Surrogate-model predictions (not simulated directly)

ML-r2SCAN run on BaAl3CuRh2 intermetallic in R3m finished: binding energy per atom relative to free atoms (SOC included) = 4.48 eV atom⁻¹
ML-r2SCAN run on RbKSF6 in P3 finished: binding energy per atom relative to free atoms (SOC included) = 3.48 eV atom⁻¹
ML-r2SCAN run on La2YSn3IrPt2 in I212121 finished: binding energy per atom relative to free atoms (SOC included) = 5.23 eV atom⁻¹
ML-r2SCAN run on Rb3MgAgPd intermetallic in P31m finished: binding energy per atom relative to free atoms (SOC included) = 1.96 eV atom⁻¹
ML-r2SCAN+rVV10 run on Na2CuI3 in Cc finished: binding energy per atom relative to free atoms (SOC included) = 2.58 eV atom⁻¹
ML-r2SCAN+rVV10 run on KSn3SbTe5 in R3m finished: binding energy per atom relative to free atoms (SOC included) = 2.81 eV atom⁻¹
ML-r2SCAN run on Rh3Pt4Zn2 in C2/m finished: binding energy per atom relative to free atoms (SOC included) = 4.63 eV atom⁻¹
ML-r2SCAN+rVV10 run on Co3AuTe8 in P6/mmm finished: binding energy per atom relative to free atoms (SOC included) = 3.17 eV atom⁻¹
ML-r2SCAN run on HfPt6Mg intermetallic in Pmma finished: binding energy per atom relative to free atoms (SOC included) = 5.68 eV atom⁻¹
ML-r2SCAN run on Hf5CrAs2 in I4/mmm finished: binding energy per atom relative to free atoms (SOC included) = 5.40 eV atom⁻¹
ML-r2SCAN run on Rh4Al21 intermetallic in Cmce finished: binding energy per atom relative to free atoms (SOC included) = 4.34 eV atom⁻¹
ML-r2SCAN+rVV10 run on zinc manganese tantalum selenide Zn2MnTa4Se12 in C2/m finished: binding energy per atom relative to free atoms (SOC included) = 4.49 eV atom⁻¹
ML-r2SCAN run on Pd2Sn4Sb in R-3m finished: binding energy per atom relative to free atoms (SOC included) = 3.48 eV atom⁻¹
ML-r2SCAN run on scandium copper germanide Sc2CuGe in P21/m finished: binding energy per atom relative to free atoms (SOC included) = 4.53 eV atom⁻¹
ML-r2SCAN run on Li16Cu5Al11 in F-43m finished: binding energy per atom relative to free atoms (SOC included) = 2.83 eV atom⁻¹
ML-r2SCAN run on La2TiIn3Sn11 intermetallic in Immm finished: binding energy per atom relative to free atoms (SOC included) = 3.34 eV atom⁻¹
ML-r2SCAN run on HgSbO2 in R-3m finished: binding energy per atom relative to free atoms (SOC included) = 3.05 eV atom⁻¹
ML-r2SCAN run on Pt4Sc3Sn in I4/mmm finished: binding energy per atom relative to free atoms (SOC included) = 5.57 eV atom⁻¹
ML-r2SCAN run on NaCaTa2O6(OH) in Ama2 finished: binding energy per atom relative to free atoms (SOC included) = 6.20 eV atom⁻¹
ML-r2SCAN run on Sc2MgPd4Ga intermetallic in R-3m finished: binding energy per atom relative to free atoms (SOC included) = 4.50 eV atom⁻¹
ML-r2SCAN run on Sr2AuAl3 intermetallic in Fmmm finished: binding energy per atom relative to free atoms (SOC included) = 3.42 eV atom⁻¹
ML-r2SCAN run on strontium iridium aluminum silicide SrIrAl4Si2 in P4/mmm finished: binding energy per atom relative to free atoms (SOC included) = 4.61 eV atom⁻¹
ML-r2SCAN run on strontium gold germanide Sr3Au3Ge2 in Cmcm finished: binding energy per atom relative to free atoms (SOC included) = 3.67 eV atom⁻¹
ML-r2SCAN run on Ti2Rh2InSb in I-42d finished: binding energy per atom relative to free atoms (SOC included) = 4.79 eV atom⁻¹